1. Mg₂IrPt₉ (P4/mmm, no. 123): ML-r²SCAN fraction of daylight transmitted by a 10-nm-thick film 16.3 %
2. MnTl₂InCo₄ (Pmc2₁, no. 26): ML-r²SCAN fraction of daylight transmitted by a 10-nm-thick film 23.1 %
3. LaPt₂Zn₃ (C2/m, no. 12): ML-r²SCAN fraction of daylight transmitted by a 10-nm-thick film 30.4 %
4. Pd3CuNb (Cmcm): ML-r²SCAN fraction of daylight transmitted by a 10-nm-thick film 14.5 %
5. MgAgBiPd₉ (R3m, no. 160): ML-r²SCAN fraction of daylight transmitted by a 10-nm-thick film 23.3 %
6. RhPdP (F4̄3m, no. 216): ML-r²SCAN fraction of daylight transmitted by a 10-nm-thick film 30.5 %
7. SrPd3Sb2 (Amm2): ML-r²SCAN fraction of daylight transmitted by a 10-nm-thick film 37.0 %
8. TaCo₄Rh (P6₃cm, no. 185): ML-r²SCAN fraction of daylight transmitted by a 10-nm-thick film 18.0 %
9. HfZr₅C₅ (C2/m, no. 12): ML-r²SCAN fraction of daylight transmitted by a 10-nm-thick film 31.6 %
10. MgPd₉Ga₂ (P4/mmm, no. 123): ML-r²SCAN fraction of daylight transmitted by a 10-nm-thick film 16.7 %
11. Mg₃Zn₄Pt₆Rh₅ (R3m, no. 160): ML-r²SCAN fraction of daylight transmitted by a 10-nm-thick film 22.4 %
12. Mg₅TaN₄ (C2/m, no. 12): ML-r²SCAN fraction of daylight transmitted by a 10-nm-thick film 56.8 %